ML estimates for materials that may not exist.

Compound & Symmetry & Case & Functional & Remark & Result \\
\hline
amorphous Te-Se-As (42 at.% Se and 12 at.% As, balance Te) & - & - & ML-r²SCAN & a learned potential made the glass & static dielectric constant 23.3 \\
Ba6 Nb1 O18 Ta2 Ti3 & P1, No. 1 & - & ML-r²SCAN & - & E$_{form}$ -3.31 eV/atom \\
intermetallic Rh$_4$BaZn$_3$ & Pm$\bar{3}$m, No. 221 & - & ML-r²SCAN & - & E$_{form}$ -0.21 eV/atom \\
CeK2LaS4 & P2/m, No. 10 & - & ML-r2SCAN+rVV10 & - & effective mass of holes 44 m_e \\
film of HfIr on a-Al$_2$O$_3$ & - & - & ML-r²SCAN & a learned potential made the glass; this method failed a lab check & effective work function 3.98 eV \\
yttrium titanium oxide Y$_2$TiO$_5$ & Cmc2$_1$, No. 36 & Mg incorporated on the Y sublattice & an ML model of the study of a defect (r2SCAN, against HSE06's band edges) & further charges may be stable & defect formation enthalpy at mid-gap E$_F$ under the growth conditions most favourable to the defect 0.81 eV \\
B1 Rh3 Sb1 & P6$_3$/m, No. 176 & - & ML-r²SCAN & - & electrical resistivity at 300 K 36.7 μΩ cm \\
Ac3 O1 Se2 & Immm, No. 71 & - & ML-r²SCAN & - & electrical resistivity at 300 K 37.8 μΩ cm \\
Bi2 S3 Se3 Sn1 Zn1 & P2$_1$2$_1$2, No. 18 & - & ML-r2SCAN and r2SCAN+rVV10 & - & high-frequency dielectric constant ε$_∞$ 9.4 \\
Hf4CAs2 & P-62m & - & ML-r²SCAN & - & E$_{form}$ -0.99 eV/atom \\
Zn3Te2Se & Imm2 & (010) surface, from the bulk band edges & ML-r2SCAN+rVV10 & - & ionisation energy 5.47 eV \\
YOCl & P21/c & interstitial Y, in the growth that favours it most & ML-r2SCAN with HSE06 band edges & further charges may be stable & formation energy for E$_F$ in the middle of the band gap 1.47 eV \\
two-layer Pd$_5$InI$_2$ & - & - & ML-r2SCAN+rVV10 & this method failed a lab check & W$_{sep}$ 0.408 J/m^2 \\
Ba3 Ge1 O5 & R3m, No. 160 & vanadium incorporated on the O sublattice & ML-r2SCAN with HSE06 band edges & further charges may be stable & (0/-) defect level above the top of the valence band 3.04 eV \\
In4As3P & P-43m & Sn on In's site & ML-r2SCAN+rVV10 with HSE06 band edges & further charges may be stable & (0/-) defect level above the top of the valence band 1.13 eV \\
manganese cobalt selenide MnCo$_5$Se$_6$ & P1, No. 1 & - & ML-r²SCAN & - & K$_0$ 41.2 GPa \\